Surrogate-model predictions

With estimated r²SCAN+rVV10, we obtain for Pnnm CrB4(001) on Pmn21 Te2SO7(110) (remark: this method failed a lab check: work of separation) a W_sep of 1.8 J/m².
With estimated r²SCAN+rVV10, we obtain for WSi2 (110) (I4/mmm)/YCuS2 (001) (Pnma) (remark: this method failed a lab check: work of separation) a W_sep of 0.84 J/m².
With estimated r²SCAN+rVV10, we obtain for CoAl (110) bonded to ZrSi (210) (remark: this method has passed no lab check, and failed one on pairs that react) a W_sep of 3.16 J/m².
With estimated r²SCAN+rVV10, we obtain for SrPd2 (100) (Fd-3m)/PdSi (011) (Pnma) a W_sep of 2.77 J/m².
Calculations on TiRu (110) (Pm-3m)/Co (111) (Fm-3m) with estimated r²SCAN+rVV10 yield a W_sep of 4.85 J/m².
With estimated r²SCAN+rVV10, we obtain for NdB6 (111) (Pm-3m)/TaN (10-11) (P-6m2) a W_sep of 3.01 J/m².
Calculations on LaNi2 (111) (Fd-3m)/TaP (101) (I4_1md) with estimated r²SCAN+rVV10 yield a W_sep of 3.05 J/m².
With estimated r²SCAN+rVV10, we obtain for SnO2 (100) (P4_2/mnm)/ThSiO4 (100) (I4_1/amd) a W_sep of 1.02 J/m².
Calculations on YAg (111) (Pm-3m)/CaF2 (111) (Fm-3m) with estimated r²SCAN+rVV10 (remark: this method failed a lab check: work of separation) yield a W_sep of 0.7 J/m².
With estimated r²SCAN+rVV10, we obtain for ScNiSb (110) (F-43m)/Cu2SiSe3 (010) (Cc) a W_sep of 1.52 J/m².
With estimated r²SCAN+rVV10, we obtain for V3B4 (001) (Immm)/Mg (10-10) (P6_3/mmc) a W_sep of 2.69 J/m².
With estimated r²SCAN+rVV10, we obtain for HfGe2 (010) (Cmcm)/HfN (100) (Fm-3m) a W_sep of 2.54 J/m².
Calculations on Zn(0001) on CaWO4(112) (scheelite structure) with estimated r²SCAN+rVV10 (remark: this method failed a lab check: a work of adhesion's change between two substrates) yield a W_sep of 0.41 J/m².
Calculations on P63/mcm Sc5Si3(0001) on Fm-3m PtSn2(111) with estimated r²SCAN+rVV10 yield a W_sep of 2.6 J/m².
Calculations on YPt2 (111) (Fd-3m)/SrPd5 (11-21) (P6/mmm) with estimated r²SCAN+rVV10 yield a W_sep of 3.19 J/m².
Calculations on Zn (0001) bonded to MgCO3 (10−14) with estimated r²SCAN+rVV10 (remark: this method failed a lab check: a work of adhesion's change between two substrates) yield a W_sep of 0.34 J/m².
With estimated r²SCAN+rVV10, we obtain for TmTl (111) (Pm-3m)/Gd2BiO2 (101) (I4/mmm) a W_sep of 1.86 J/m².
With estimated r²SCAN+rVV10, we obtain for TaNi3 (010) (Pmmn)/TiC (100) (Fm-3m) a W_sep of 4.59 J/m².
Calculations on TiRu (110) (Pm-3m)/Ti3InN (100) (Pm-3m) with estimated r²SCAN+rVV10 yield a W_sep of 4.04 J/m².
Calculations on BaMg2P2 (10-11) (P-3m1)/BN (110) (F-43m) with estimated r²SCAN+rVV10 yield a W_sep of 0.66 J/m².
Calculations on Ir (001) bonded to MoC (10−11) with estimated r²SCAN+rVV10 (remark: this method has passed no lab check, and failed one on pairs that react) yield a W_sep of 5.48 J/m².
Calculations on Cu (100) (Fm-3m)/Hg3S2Cl2 (100) (I2_13) with estimated r²SCAN+rVV10 (remark: this method failed a lab check: work of separation) yield a W_sep of 1.52 J/m².
Calculations on Hf (10-10) (P6_3/mmc)/Mg3Sb2 (01-11) (P-3m1) with estimated r²SCAN+rVV10 (remark: this method failed a lab check: work of separation) yield a W_sep of 1.88 J/m².
With estimated r²SCAN+rVV10, we obtain for ZrTe (10-11) (P-6m2)/Nd2O2Se (0001) (P-3m1) (remark: this method failed a lab check: work of separation) a W_sep of 1.5 J/m².